Machine-learning estimates, not calculations

When a film of cubic Ti₃InN(111) on cubic sodium bromide (110) is calculated with ML-r²SCAN+rVV10 (remark: this method failed a lab check: work of separation), the work of separation (WoS) is 0.66 J/m².
When a film of monoclinic gadolinium tantalate (001) on tetragonal bismuth oxyfluoride (001) is calculated with ML-r²SCAN+rVV10, the work of separation (WoS) is 1.26 J/m².
When a film of cubic LiAlSi(100) on hexagonal indium nitride (112̄0) is calculated with ML-r²SCAN+rVV10, the work of separation (WoS) is 2.85 J/m².
We ran ML-r²SCAN+rVV10 on a film of cubic TbHg(100) on tetragonal SrZnF₄(001) (remark: this method failed a lab check: work of separation) and found that its work of separation (WoS) is 1.97 J/m².
When F-43m ScNiBi(110) on C2/m Zn2V2O7(021) is calculated with ML-r²SCAN+rVV10, the work of separation (WoS) is 1.96 J/m².
We ran ML-r²SCAN+rVV10 on a film of hexagonal molybdenum phosphide (101̄1) on cubic LaMg₂(110) and found that its work of separation (WoS) is 2.93 J/m².
When a film of cubic silver bromide (111) on cubic cesium chloride (110) is calculated with ML-r²SCAN+rVV10, the work of separation (WoS) is 0.43 J/m².
When P21/c Pd7Se2(001) on Pnma Na2S5(110) is calculated with ML-r²SCAN+rVV10 (remark: this method failed a lab check: work of separation), the work of separation (WoS) is 1.3 J/m².
When a film of cubic triiron aluminide (100) on cubic LaNi₂(100) is calculated with ML-r²SCAN+rVV10, the work of separation (WoS) is 3.17 J/m².
When a film of cubic TbMg(100) on cubic silver(111) is calculated with ML-r²SCAN+rVV10, the work of separation (WoS) is 2.31 J/m².
We ran ML-r²SCAN+rVV10 on a film of orthorhombic strontium bismuth tantalate (100) on trigonal strontium metaantimonate (101̄2) and found that its work of separation (WoS) is 1.73 J/m².
We ran ML-r²SCAN+rVV10 on the copper(111)/niobium carbide (001) interface (remark: this method has passed no lab check, and failed one on pairs that react) and found that its interfacial cleavage energy is 2.39 J/m².
When Fm-3m Li2O(111) on P-3m1 ZrSe2(0001) is calculated with ML-r²SCAN+rVV10, the work of separation (WoS) is 0.35 J/m².
When Pt3Sn(111) on Sb2O3(100) (valentinite structure) is calculated with ML-r²SCAN+rVV10 (remark: this method failed a lab check: a work of adhesion's change between two substrates), the interfacial cleavage energy is 0.74 J/m².
When Ag(111) on ZrSi(111) (FeB structure) is calculated with ML-r²SCAN+rVV10 (remark: this method has passed no lab check, and failed one on pairs that react), the interfacial cleavage energy is 2.21 J/m².
When a film of orthorhombic chrome carbide (001) on orthorhombic Cu₃Sn(021) is calculated with ML-r²SCAN+rVV10, the work of separation (WoS) is 3.15 J/m².
When a film of cubic gold(111) on cubic ScAuSn(110) is calculated with ML-r²SCAN+rVV10 (remark: this method failed a lab check: work of separation), the work of separation (WoS) is 2.48 J/m².
We ran ML-r²SCAN+rVV10 on Al3Sc(111) on HfO2(001) (tetragonal zirconia structure) (remark: this method failed a lab check: a work of adhesion's change between two substrates) and found that its interfacial cleavage energy is 1.27 J/m².
When a film of cubic TiTc(110) on orthorhombic FeAl₆(001) is calculated with ML-r²SCAN+rVV10, the work of separation (WoS) is 4.07 J/m².
When a film of cubic YbPd(111) on cubic calcium oxide (100) is calculated with ML-r²SCAN+rVV10 (remark: this method failed a lab check: work of separation), the work of separation (WoS) is 1.04 J/m².
When the Al₃Sc(111)/molybdenum diboride (101̄4) interface is calculated with ML-r²SCAN+rVV10 (remark: this method has passed no lab check, and failed one on pairs that react), the interfacial cleavage energy is 3.15 J/m².
When a film of orthorhombic ditungsten carbide (101) on rhombohedral RbTmS₂(0001) is calculated with ML-r²SCAN+rVV10 (remark: this method failed a lab check: work of separation), the work of separation (WoS) is 0.51 J/m².
When P-31m Ta2N(10-10) on Fd-3m YIr2(110) is calculated with ML-r²SCAN+rVV10, the work of separation (WoS) is 4.28 J/m².
We ran ML-r²SCAN+rVV10 on a film of tetragonal V₃B₂(201) on cubic rhodium(100) and found that its work of separation (WoS) is 5.88 J/m².